Task: estimate the ML-r²SCAN result for CeRh3N2 [P6/mmm].
Answer: lowest plasma frequency 2.85 eV

Task: estimate the ML-r²SCAN result for BaCa2LaNi [P4/mmm].
Answer: lowest plasma frequency 2.16 eV

Q: What does ML-r²SCAN give for TiRuSn [Pnma]?
A: The lowest plasma frequency is 1.80 eV.

Task: estimate the ML-r²SCAN result for Rh2CuAl3 [Cmc2_1].
Answer: lowest plasma frequency 3.60 eV

Task: estimate the ML-r²SCAN result for Hf2Pd4ZnP3 [P1].
Answer: lowest plasma frequency 1.88 eV

Q: What does ML-r²SCAN+rVV10 give for Ca4Tm3AlBi4Sb [P42/nmc]?
A: The lowest plasma frequency is 1.28 eV.

Q: What does ML-r²SCAN give for TmCoSi [Pnma]?
A: The lowest plasma frequency is 1.82 eV.

Task: estimate the ML-r²SCAN result for Ta5Nb6Ag [P3].
Answer: lowest plasma frequency 3.91 eV

Q: What does ML-r²SCAN give for Y4Mn6Zn2Ga3Cu9 [Pm]?
A: The lowest plasma frequency is 1.67 eV.

Task: estimate the ML-r²SCAN result for ScCrAuP2 [I-4m2].
Answer: lowest plasma frequency 2.36 eV

Task: estimate the ML-r²SCAN result for Mg14VRh [P4/mmm].
Answer: lowest plasma frequency 3.56 eV

Task: estimate the ML-r²SCAN+rVV10 result for PdPt3Se8 [P1].
Answer: lowest plasma frequency 0.65 eV

Task: estimate the ML-r²SCAN result for Pd6Sn2Te [P-62m].
Answer: lowest plasma frequency 4.12 eV

Q: What does ML-r²SCAN give for AmWN3 [I212121]?
A: The lowest plasma frequency is 0.44 eV.

Task: estimate the ML-r²SCAN result for ordered TiPd2In0.5Al0.5 [P-3m1].
Answer: lowest plasma frequency 3.06 eV

Task: estimate the ML-r²SCAN result for ordered Sr0.5Ca0.5Ge [Pmm2].
Answer: lowest plasma frequency 2.01 eV

Task: estimate the ML-r²SCAN result for Hf2V3Pd [R-3m].
Answer: lowest plasma frequency 2.66 eV

Q: What does ML-r²SCAN give for Nb4C3Se [P6_3/mmc]?
A: The lowest plasma frequency is 3.01 eV.

Task: estimate the ML-r²SCAN result for TcRh5Sn4 [P4/mmm].
Answer: lowest plasma frequency 2.75 eV

Q: What does ML-r²SCAN give for VLiAs [Pnma]?
A: The lowest plasma frequency is 0.81 eV.

Task: estimate the ML-r²SCAN result for La2Rh4Ga3Si [P-4m2].
Answer: lowest plasma frequency 2.59 eV

Task: estimate the ML-r²SCAN result for LaCo4Si2 [P-6].
Answer: lowest plasma frequency 1.58 eV

Q: What does ML-r²SCAN give for NdPt3Al9 [R32]?
A: The lowest plasma frequency is 2.85 eV.

Task: estimate the ML-r²SCAN result for Ba2PdAg3Ga4 [P-4m2].
Answer: lowest plasma frequency 3.08 eV